Estimated by a model fitted to DFT

Formula & Method & Remark & Result \\
\hline
Th(111)/PbO(100) interface & ML-predicted r²SCAN+rVV10 & this method failed a lab check: work of separation & ideal work of separation (W$_{sep}$) 0.8 J/m² \\
Cs$_2$PtC$_2$(11$\bar{2}$0)/MgO$_2$H$_2$(0001) interface & ML-predicted r²SCAN+rVV10 & - & ideal work of separation (W$_{sep}$) 0.4 J/m² \\
B-terminated aluminium diboride-type MgB$_2$(0001) covered by Cu(111) & ML-predicted r²SCAN+rVV10 & this method has passed no lab check, and failed one on pairs that react & separation work 4 J/m² \\
Pd$_2$Ge(10$\bar{1}$0)/Ni$_5$Ge$_3$(110) interface & ML-predicted r²SCAN+rVV10 & - & ideal work of separation (W$_{sep}$) 3 J/m² \\
rock salt-type HfC(001) covered by Na(110) & ML-predicted r²SCAN+rVV10 & this method has passed no lab check, and failed one on pairs that react & separation work 1.1 J/m² \\
Pnma PtGe(001) on Cmcm La3TaO7(001) & ML-predicted r²SCAN+rVV10 & this method failed a lab check: work of separation & ideal work of separation (W$_{sep}$) 1.6 J/m² \\
Al(111) on Ta2O5(110) (B-type pentoxide structure) & ML-predicted r²SCAN+rVV10 & this method failed a lab check: a work of adhesion's change between two substrates & separation work 1.2 J/m² \\
Pt$_3$Si(11$\bar{1}$)/LaPb$_3$(110) interface & ML-predicted r²SCAN+rVV10 & - & ideal work of separation (W$_{sep}$) 2.6 J/m² \\
ZrGe(001)/MoP$_2$(010) interface & ML-predicted r²SCAN+rVV10 & - & ideal work of separation (W$_{sep}$) 1.7 J/m² \\
TiTe$_2$(0001)/TeO$_3$(0001) interface & ML-predicted r²SCAN+rVV10 & this method failed a lab check: work of separation & ideal work of separation (W$_{sep}$) 1 J/m² \\
scheelite-type HfGeO$_4$(001) covered by Pt(001) & ML-predicted r²SCAN+rVV10 & this method failed a lab check: a work of adhesion's change between two substrates & separation work 0.9 J/m² \\
YPd$_3$(100)/NaErS$_2$(0001) interface & ML-predicted r²SCAN+rVV10 & this method failed a lab check: work of separation & ideal work of separation (W$_{sep}$) 1 J/m² \\
Ca(001) on W-ended W2B(001) (CuAl2 structure) & ML-predicted r²SCAN+rVV10 & this method has passed no lab check, and failed one on pairs that react & separation work 2.5 J/m² \\
Cr$_5$B$_3$(101)/NdHg(100) interface & ML-predicted r²SCAN+rVV10 & - & ideal work of separation (W$_{sep}$) 3.7 J/m² \\
NbO(110)/Fe$_3$Al$_2$Si$_4$(010) interface & ML-predicted r²SCAN+rVV10 & - & ideal work of separation (W$_{sep}$) 2.6 J/m² \\
Ti$_2$O(10$\bar{1}$0)/InF$_3$(11$\bar{2}$0) interface & ML-predicted r²SCAN+rVV10 & this method failed a lab check: work of separation & ideal work of separation (W$_{sep}$) 4.1 J/m² \\